Calculated results with some random noise added

We ran approximate DFT-r2SCAN on migration of the carbon interstitial in hexagonal lanthanum sesquioxide (charge state +4) (remark: The lowest form's or the saddle's largest moves, in the smaller cell and then in HSE06, add up to over 0.8 Å, so HSE06's value is less sure) and found that its migration barrier (within the (0 0 1) plane) is 1.47 eV.

When a scandium–yttrium defect pair (Sc$_{\mathrm{Hf}}$–Y$_{\mathrm{Hf}}$) in monoclinic hafnium(IV) oxide is calculated with approximate DFT-HSE06 (remark: the host may rearrange around Sc_Hf–Y_Hf(+1)), the transition level above valence band (+1/0) is 0.83 eV.

When a lithium–manganese defect pair (Li$_{\mathrm{Ga}}$–Mn$_{\mathrm{Ga}}$) in wurtzite gallium mononitride [P6$_{3}$mc, No. 186] is calculated with approximate DFT-HSE06, the binding energy (positive if they attract) (Li_Ga(0) + Mn_Ga(+1) → Li_Ga–Mn_Ga(+1)) is 1.27 eV.

When a tungsten–yttrium defect pair (W$_{\mathrm{Hf}}$–Y$_{\mathrm{Zr}}$) in ordered Hf$_{0.5}$Zr$_{0.5}$O$_{2}$ [Pc, No. 7] (alloy in an ordered configuration) is calculated with approximate DFT-HSE06, the binding energy (positive if they attract) (W_Hf(+1) + Y_Zr(-1) → W_Hf–Y_Zr(0)) is 0.06 eV.